Calculated results with some random noise added

## monoclinic HfO2 [P21/c], C on O's site next to N on O's site
approximate HSE06 results
remark: a level of C_O–N_O may be missing
ε(+2/+1) referenced to the valence band edge: 3.22 eV

## 4H-SiC [P63mc], C vacancy
approximate HSE06 results
transition level above valence band (-1/-2): 2.25 eV

## orthorhombic Si2N2O, nearest-neighbor pair of a hydrogen atom at an interstitial site and a vacant nitrogen site
approximate HSE06 results
remark: v_N–H_i(0) can rearrange into a lower defect; v_N–H_i can rearrange into a lower defect
ε(0/-2) above the valence band maximum: 5.06 eV

## wurtzite AlN, complex of magnesium replacing an aluminum atom and a vacancy on the aluminum site
approximate HSE06 results
remark: Mg_Al–v_Al can rearrange into a lower defect
position of the 0/-1 level above the VBM: 1.52 eV

## α-Al2O3, substitutional Ca on the Al sublattice
approximate HSE06 results
+1/0 ionization level above the VBM: 0.46 eV